None of the values below was calculated or measured; each is a machine-learned estimate of what the named method would yield. Some random noise has been added.

The pairing energy (isolated neutral defects minus neutral pair, positive if bound) for the nearest-neighbour pair of H substituting for Si and F substituting for Ge in SiGe (F-43m), according to ML-estimated HSE06, is 2.77 eV.
Note that the ML-estimated r2SCAN+rVV10 relaxed separation work (lower of the values for leaving the impurity on the film or on the substrate) for an interface holding 2.2 atoms of N per square nanometre between Ag(001) and WSi2(001) (molybdenum disilicide structure) (remark: this method has passed no lab check, and failed one on pairs that react) is about 2.21 J/m2.
Applied to Nb(110) on PtCoO2(01-12) (delafossite structure) with 0.44 ML of N where the two meet (remark: this method has passed no lab check, and failed one on pairs that react), ML-estimated r2SCAN+rVV10 gives the relaxed work of separation (impurity left on the energetically preferred surface) as 2.9 J/m².
At the ML-estimated HSE06 level, the pair dissociation energy (energy needed to split the neutral pair into isolated neutral defects) for Pd occupying one Zn site with a single Al atom replacing Zn as its nearest neighbour in ZnS (F-43m) is 1.63 eV.
Applied to Ru at an interstitial site sitting between the GdSi (FeB type) film and the SiGe(001) surface (remark: an idealized interface), ML-estimated r2SCAN gives the segregation energy (final minus initial energy as the dopant leaves the semiconductor interior for the best interface site) as -3.5 eV.
Density functional theory with ML-estimated r2SCAN puts the segregation energy (best interface site versus semiconductor bulk, negative values favour pile-up) for the Hf interstitial at the Ge(110) face beneath a layer of ZrSi2 (remark: an idealized interface) at -2.70 eV.
Turning to Fe at an interstitial site with one C atom in place of a host O atom as its nearest neighbour in zircon, ZrSiO4, the ML-estimated HSE06 neutral binding energy (referenced to the two isolated neutral defects, positive if pairing is favoured) amounts to about 5.02 eV.
For a system consisting of the Au_i defect located at the SiGe(110)/Nb3Ge (A15) boundary (remark: an idealized interface), the ML-estimated r2SCAN segregation energy per dopant atom is about -2.75 eV.
For a system consisting of a film of TiAl(101) on Al-ended 211 MAX-type V2AlC(0001) with 5.0e14 H atoms per square centimetre at the interface (remark: this method has passed no lab check, and failed one on pairs that react), the ML-estimated r2SCAN+rVV10 relaxed separation work (lower of the values for leaving the impurity on the film or on the substrate) is about 2.2 J/m².
Going by ML-estimated HSE06, the incremental interstitial binding energy for Ge (Fd-3m) containing interstitial Pd attached to the B3V complex (remark: all defects neutral) should be 3.5 eV.
We consider the 1NN complex of the Ni interstitial with As on the Ge sublattice in SiGe, for which the ML-estimated HSE06 defect binding energy (pair and separate parts all uncharged, positive means bound) is 0.0 eV.
